Estimated by a model fitted to DFT

Task: estimate the estimated r²SCAN+rVV10 result for orthorhombic TiSi(001) on a body-centered cubic Li(100) substrate.
Answer: separation work 1.77 J/m2

Task: estimate the estimated r²SCAN+rVV10 result for cubic Cs2GeF6(111) on a hexagonal MoTe2(0001) substrate.
Answer: separation work 0.2 J/m2

Q: What does estimated r²SCAN+rVV10 give for Fm-3m Ca(100) on Pm-3m PrCd(111)?
A: The separation work is 1.41 J/m2.

Q: What does estimated r²SCAN+rVV10 give for R-3c Zr3O(0001) on P6/mmm LaGa2(0001)?
A: The separation work is 3.38 J/m2.

Q: What does estimated r²SCAN+rVV10 give for tetragonal TiSb2(101) on a body-centered cubic Mo(100) substrate?
A: The separation work is 3.59 J/m2.

Task: estimate the estimated r²SCAN+rVV10 result for Pm-3n Nb3Sn(100) on P-6m2 MoP(0001).
Answer: separation work 4.32 J/m2

Q: What does estimated r²SCAN+rVV10 give for hexagonal Hf2S(0001) on a L12 ThRh3(111) substrate?
A: The separation work is 4.61 J/m2.

Task: estimate the estimated r²SCAN+rVV10 result for Mo(110) bonded to MgB-terminated MgB2(10−14) (remark: this method has passed no lab check, and failed one on pairs that react).
Answer: ideal work of separation (W_sep) 3.29 J/m2

Q: What does estimated r²SCAN+rVV10 give for Ru(0001) bonded to CeO2(110) (remark: this method failed a lab check: a work of adhesion's change between two substrates)?
A: The ideal work of separation (W_sep) is 1.86 J/m2.

Task: estimate the estimated r²SCAN+rVV10 result for Fm-3m TaC(100) on I41/amd YSi2(001).
Answer: separation work 1.43 J/m2

Task: estimate the estimated r²SCAN+rVV10 result for cubic SrMg(100) on a tetragonal PrOI(001) substrate (remark: this method failed a lab check: work of separation).
Answer: separation work 0.37 J/m2

Task: estimate the estimated r²SCAN+rVV10 result for P6/mmm ThIr5(0001) on Im-3m Na(111).
Answer: separation work 2.34 J/m2

Q: What does estimated r²SCAN+rVV10 give for R-3m B6As(10-11) on P21/c SrBiO3(010)?
A: The separation work is 3.37 J/m2.

Q: What does estimated r²SCAN+rVV10 give for tetragonal Mo2B(211) on an orthorhombic MoGe2(001) substrate?
A: The separation work is 4.02 J/m2.

Q: What does estimated r²SCAN+rVV10 give for hexagonal Re(10-10) on a hexagonal MnSb(10-10) substrate?
A: The separation work is 2.91 J/m2.

Task: estimate the estimated r²SCAN+rVV10 result for hexagonal Co(0001) on a cubic Laves phase LuIr2(100) substrate.
Answer: separation work 3.62 J/m2

Q: What does estimated r²SCAN+rVV10 give for orthorhombic PtSi(100) on a NiAs-type RhTe(10-11) substrate?
A: The separation work is 2.45 J/m2.

Task: estimate the estimated r²SCAN+rVV10 result for B2 TlCl(110) on an orthorhombic PtO2(010) substrate.
Answer: separation work 1.12 J/m2

Q: What does estimated r²SCAN+rVV10 give for Fm-3m TiN(100) on Fm-3m Ir(110)?
A: The separation work is 3.08 J/m2.

Q: What does estimated r²SCAN+rVV10 give for hexagonal PdTe(10-10) on a rhombohedral perovskite LaCuO3(01-12) substrate?
A: The separation work is 1.29 J/m2.

Q: What does estimated r²SCAN+rVV10 give for chalcopyrite MgGeAs2(110) on an orthorhombic Bi2GeO5(110) substrate?
A: The separation work is 1.43 J/m2.

Task: estimate the estimated r²SCAN+rVV10 result for cubic Laves phase LuIr2(111) on a hexagonal BeO(0001)A substrate (remark: this method failed a lab check: work of separation).
Answer: separation work 3.09 J/m2

Q: What does estimated r²SCAN+rVV10 give for I4/mmm VNi3(001) on P-6m2 TaN(10-10)?
A: The separation work is 3.78 J/m2.

Task: estimate the estimated r²SCAN+rVV10 result for hexagonal WC(11-20) on a hexagonal TaB2(10-12) substrate.
Answer: separation work 3.84 J/m2